Surrogate-model predictions for possibly hypothetical materials (not simulated directly).

[ML-r2SCAN] glassy magnesium scandium silicon oxide (Mg0.42Sc0.38Si0.2O1.39) (remark: a learned potential made the glass): per-atom formation energy = -3.20 eV per atom